In place of calculations or measurements, all entries below give a machine-learned model's estimate of what the named method would yield. Some random noise has been added.

Estimated pair dissociation energy (energy needed to split the neutral pair into isolated neutral defects) for the 1NN complex of substitutional Ag on the Si site with an interstitial C atom in SiGe, ordered as zinc blende (the real alloy is random) (surrogate HSE06): 0.8 eV.
Surrogate HSE06 predicts the neutral-state binding energy for Hf substituting for Al and one S atom in place of a host O atom in adjacent positions in the α-Al2O3 lattice to be about -0.3 eV.
For the Fe_i defect trapped by the Be4V cluster in germanium, the trap binding energy (last interstitial only, all species neutral, positive if trapped) at the surrogate HSE06 level of theory is 1.6 eV.
System: a vacancy decorated with one P and one Zn on adjacent substitutional sites in Ge (Fd-3m); functional: surrogate HSE06; total binding energy (energy released on assembling the neutral cluster from isolated neutral defects): 2.2 eV.
Q: What is the surrogate r2SCAN relaxed separation work (lower of the values for leaving the impurity on the film or on the substrate) for the Mo(110)/Mo-ended cubic perovskite-type SrMoO3(001) interface with B impurities at 4.8e14 cm⁻² (remark: not checked against measurements)? A: 2.9 J/m2.
The surrogate r2SCAN prediction for the film-substrate work of separation (including relaxation, with the impurity remaining on the surface where it is more stable) of an overlayer of Ni(111) on WO3(010) (monoclinic tungsten trioxide structure) with F at 13.5 atoms per nm² at the buried interface (remark: not checked against measurements) is about 0.1 J/m².
The surrogate r2SCAN prediction for the work of separation after relaxation of the Mo(110)/Mo2C(101) (ζ-Fe2N structure) boundary decorated with 3.5 atoms/nm² of P (remark: not checked against measurements) is about 3.4 J/m².
Turning to a dopant-vacancy complex of composition BiSeV in Si, the surrogate HSE06 total binding energy (fully separated minus clustered, neutral charge states throughout) amounts to 4.91 eV.
What does surrogate HSE06 give for the defect-defect binding energy of a single Ga vacancy in the first coordination shell of one Sc atom in place of a host Ga atom in GaAs (F-43m) (remark: all defects neutral)? 0.6 eV.
Surrogate HSE06 defect binding energy (pair and separate parts all uncharged, positive means bound) for the 1NN complex of a single Sn atom replacing Si with Ta at a site normally held by Ge in SiGe: about 0.53 eV.
The table lists the surrogate r2SCAN segregation energy (final minus initial energy as the dopant leaves the semiconductor interior for the best interface site) for the Na_i defect at the interface that Si(110) forms with Na (remark: an idealized interface) as -1.5 eV.
Within the surrogate HSE06 approximation, the binding energy (energy released when two neutral defects form a neutral pair) for a vacancy on the Mo sublattice immediately neighbouring one Ru atom adsorbed on the sheet in monolayer MoSe2 takes the value 5.0 eV.
Q: What is the surrogate r2SCAN segregation energy for interstitial Pt at the junction of ZrSi2 and SiGe(110) (remark: an idealized interface)? A: -2.7 eV.
The binding energy (neutral pair relative to its separate neutral parts, positive if bound) obtained with surrogate HSE06 for the Pd interstitial in the first coordination shell of a substitutional Al atom in Si (Fd-3m) is 1.3 eV.
Surrogate r2SCAN | the Zr interstitial at the Si(111) face beneath a layer of ZrGe (remark: an idealized interface) | segregation energy (final minus initial energy as the dopant leaves the semiconductor interior for the best interface site) | -1.2 eV
In the surrogate HSE06 description of Ge containing interstitial Na attached to a single Be2V defect, the incremental binding energy (separate cluster and interstitial minus the combined complex, all neutral) is 2.6 eV.
The surrogate HSE06 number for the binding energy (separated minus paired, all defects neutral) of H at a site normally held by Te directly beside a vacancy on the Cd sublattice in CdTe (F-43m) is about 0.9 eV.
We consider the Mo-on-Ga substitution immediately neighbouring Au occupying one Ga site in GaAs (F-43m) (remark: all defects neutral), for which the surrogate HSE06 defect-pair binding energy is 0.6 eV.
